Predictions of a model fitted to DFT for known or invented materials (not calculations).

When La₂PdGa (111) (#59) is calculated with ML-RPBE, the adsorption energy of N by RPBE is -1.60 eV.
When Ta₁₀C₉ (011̄8) (#166) is calculated with ML-RPBE, the adsorption energy of H by RPBE is -0.28 eV.
We ran ML-RPBE on TaZn₂ (112̄1) (#180) and found that its adsorption energy of H by RPBE is -0.69 eV.
We ran ML-RPBE on the (001) surface of MgZr4N5 (I4/m) and found that its adsorption energy of N by RPBE is 0.89 eV.
When HfIr₂Ge₂ (001) (#139) is calculated with an ML model of the study of adsorption in HSE06 (starting from r2SCAN's structures), the adsorption energy of H by HSE06 is -0.18 eV.
We ran ML-r²SCAN on the (310) surface of Al12Co (Im-3) and found that its adsorption energy of Cl by r2SCAN is -1.72 eV.
When Li₁₀Ac₃Y₃ (010) (#62) is calculated with ML-r²SCAN, the adsorption energy of H by r2SCAN is -0.95 eV.
We ran an ML model of the study of adsorption in HSE06+D4 (starting from r2SCAN's structures) on the (001) surface of BaLaAu3 (Cmcm) and found that its adsorption energy of CH3 by HSE06+D4 is 0.39 eV.
We ran ML-r²SCAN on the (10-10) surface of Ca4MgSc9Cu24Au4 (P321) and found that its adsorption energy of H2O by r2SCAN is -1.05 eV.
We ran ML-r²SCAN on the (20-21) surface of V2SB (P63/mmc) and found that its adsorption energy of OH by r2SCAN is -1.44 eV.
We ran an ML model of the study of adsorption in HSE06+D4 (starting from r2SCAN's structures) on GaBO₃ (101̄4) (#167) and found that its adsorption energy of H2O by HSE06+D4 is -1.30 eV.
When the (101) surface of MoNi3As3 (Pnma) is calculated with an ML model of the study of adsorption in HSE06+D4 (starting from r2SCAN's structures), the adsorption energy of S by HSE06+D4 is -1.40 eV.
When La₃AsP₂ (011̄1) (#164) is calculated with an ML model of the study of adsorption in HSE06+D4 (starting from r2SCAN's structures), the adsorption energy of H by HSE06+D4 is 0.00 eV.
When the (10-11) surface of Pd3Te2 (R32) is calculated with an ML model of the study of adsorption in HSE06+D4 (starting from r2SCAN's structures), the adsorption energy of H by HSE06+D4 is 0.14 eV.
We ran ML-RPBE on the (30-31) surface of Mg2Al3B10 (P6/mmm) and found that its adsorption energy of H by RPBE is -0.66 eV.
We ran ML-RPBE on the (112) surface of LuRu2SiC (Cmcm) and found that its adsorption energy of Cl by RPBE is -1.68 eV.